Crystal & Symmetry & Method & Remark & Top optical phonon [cm-1] \\
\hline
MgGa$_2$SnN$_4$ & Pmn2$_1$ & ML-r2SCAN meta-GGA & without LO-TO splitting & 697 \\
MgF4 & P21/c & ML-r2SCAN+U+rVV10 & without LO-TO splitting & 712 \\
Cu$_2$CsGaS$_4$ & I$\bar{4}$ & ML-r2SCAN meta-GGA & without LO-TO splitting & 359 \\
K3LiCa4Al2(PO4)6 & C2 & ML-r2SCAN meta-GGA & without LO-TO splitting & 1177 \\
CaMg$_2$C$_2$N$_4$ & Cm & ML-r2SCAN meta-GGA & without LO-TO splitting & 2121 \\
Rb$_2$Au$_2$SnS$_4$ & Fddd & ML-r2SCAN+rVV10 & without LO-TO splitting & 362 \\
Lu$_9$Sc$_4$Al$_9$Co$_2$ & Cmcm & ML-r2SCAN meta-GGA & without LO-TO splitting & 334 \\
HfZrO4 & Cmmm & ML-r2SCANh & without LO-TO splitting & 786 \\
CuPd(CN)$_4$ & Amm2 & ML-r2SCAN meta-GGA & without LO-TO splitting & 2402 \\
Sr2Ca2BiTeN & P21/c & ML-r2SCAN+rVV10 & without LO-TO splitting & 419 \\
V(PtO$_3$)$_2$ & Fd$\bar{3}$m & ML-r2SCAN+U & without LO-TO splitting & 723 \\
Ba$_3$Ni$_2$PtTe$_9$ & P6$_3$mc & ML-r2SCAN+U & without LO-TO splitting & 210 \\